Task: estimate the ML-r2SCAN result for the Ni-Ag-In compound Ni3AgIn (Pnma).
Answer: largest local moment 0.48 μ_B

Q: What does ML-r2SCAN give for Fe2NiAg6 (Immm)?
A: The largest local moment is 3.08 μ_B.

Q: What does ML-r2SCAN give for RbGdHfO4 (rubidium gadolinium hafnium oxide) (P-42_1m)?
A: The largest local moment is 6.9 μ_B.

Task: estimate the ML-r2SCAN+U result for Ca2CoO4 (Pnma).
Answer: largest local moment 2.92 μ_B